Compound; Symmetry; Theory; Result
monolayer PbI2 in contact with Pt (100); -; ML-r2SCAN+rVV10; unrelaxed work of adhesion 1.54 J m-2
Ba3Ga2HfO8; P-3m1; ML-r²SCAN; effective mass of electrons 0.46 m_0